# Predictions of a model fitted to DFT (not simulated directly)

Formula  Functional  Remark  n-type barrier height [eV]
I41md NbAs(001) on P63/mmc ScAl3C3(0001)  ML-r2SCAN+rVV10 with HSE06 band edges  this method failed a lab check  0.5
P-6m2 NbN(10-12) on F-43m TmNiSb(100)  ML-r2SCAN+rVV10 with HSE06 band edges  this method failed a lab check; 4f levels left out  0.1
WC(10-10)/AlN(0001)A Schottky contact, fit 2  ML-r2SCAN+rVV10 with HSE06 band edges  this method failed a lab check  2.6
V3Sn(100)/GeSb2Te4(0001) Schottky contact  ML-r2SCAN+rVV10 with HSE06 band edges  this method failed a lab check  0.1
Fm-3m VN(100) on F-43m ZnTe(110)  ML-r2SCAN+rVV10 with HSE06 band edges  this method failed a lab check  1.0
Ho(0001)/KDyS2(10-14) Schottky contact  ML-r2SCAN+rVV10 with HSE06 band edges  this method failed a lab check; 4f levels left out  0.3
Mo3B2(110)/AlN(10-10) Schottky contact  ML-r2SCAN+rVV10 with HSE06 band edges  this method failed a lab check  2.7
P4/mmm TaRu(101) on P-421m BaTe3(100)  ML-r2SCAN+rVV10 with HSE06 band edges  this method failed a lab check  1.0
Ti3InN(100)/Lu2O3(110) Schottky contact, fit 3  ML-r2SCAN+rVV10 with HSE06 band edges  this method failed a lab check  1.3
Ag3Sn(100)/Rb2P3(011) Schottky contact  ML-r2SCAN+rVV10 with HSE06 band edges  this method failed a lab check  0.9
P21/m HfTe3(001) on Pm-3m BaSnO3(100), fit 2  ML-r2SCAN+rVV10 with HSE06 band edges  this method failed a lab check  1.1
BaNb4O6(001)/SrSb2O6(10-11) Schottky contact  ML-r2SCAN+rVV10 with HSE06 band edges  this method failed a lab check  0.6
Ag(111)/KTaO3(100) Schottky contact  ML-r2SCAN+rVV10 with HSE06 band edges  this method failed a lab check  0.4
P6/mmm NbAu2(11-20) on I-42d ZnSnAs2(110)  ML-r2SCAN+rVV10 with HSE06 band edges  this method failed a lab check  0.1
Ti2N(210)/BaMgF4(010) Schottky contact  ML-r2SCAN+rVV10 with HSE06 band edges  this method failed a lab check  1.5
CoSi2(111)/Ge3N4(10-10) Schottky contact  ML-r2SCAN+rVV10 with HSE06 band edges  this method failed a lab check  1.7
TiAl(101)/InN(11-20) Schottky contact  ML-r2SCAN+rVV10 with HSE06 band edges  this method failed a lab check  -0.8
Ag(100)/Ba3TiS5(001) Schottky contact, fit 2  ML-r2SCAN+rVV10 with HSE06 band edges  this method failed a lab check  0.6
Pm-3n Mo3Ga(110) on I-42m Cu2CdSiTe4(110)  ML-r2SCAN+rVV10 with HSE06 band edges  this method failed a lab check  0.7
P4/mmm FePt(100) on Fm-3m Na2Se(111), fit 2  ML-r2SCAN+rVV10 with HSE06 band edges  this method failed a lab check  0.5
Im-3m Nb(100) on P21/m HfSe3(001)  ML-r2SCAN+rVV10 with HSE06 band edges  this method failed a lab check  0.0
I4/mcm FeSn2(110) on F-43m CuI(110)  ML-r2SCAN+rVV10 with HSE06 band edges  this method failed a lab check  1.7
RuO2(100)/MgV2O6(10-1) Schottky contact  ML-r2SCAN+rVV10 with HSE06 band edges  this method failed a lab check  1.3
YB6(111)/ThO2(111) Schottky contact, fit 2  ML-r2SCAN+rVV10 with HSE06 band edges  this method failed a lab check  2.0
P-3m1 PtSe2(0001) on P21/m In6S7(101)  ML-r2SCAN+rVV10 with HSE06 band edges  this method failed a lab check  0.5
Pt(111)/In2S3(001) Schottky contact  ML-r2SCAN+rVV10 with HSE06 band edges  this method failed a lab check  0.1
NiSi(011)/BeSe(110) Schottky contact  ML-r2SCAN+rVV10 with HSE06 band edges  this method failed a lab check  1.6
PtSi(100)/Ga4GeO8(20-1) Schottky contact  ML-r2SCAN+rVV10 with HSE06 band edges  this method failed a lab check  0.1
TaN(10-10) (P-62m)/PtS(101) Schottky contact  ML-r2SCAN+rVV10 with HSE06 band edges  this method failed a lab check  0.7
Co2Si(001)/hexagonal MoTe2(0001) Schottky contact  ML-r2SCAN+rVV10 with HSE06 band edges  this method failed a lab check  0.4
TmTl(111)/ScF3(100) Schottky contact  ML-r2SCAN+rVV10 with HSE06 band edges  this method failed a lab check; 4f levels left out  1.0
Ag(100)/NiO(100) Schottky contact  ML-r2SCAN+rVV10 with HSE06 band edges  this method failed a lab check  2.5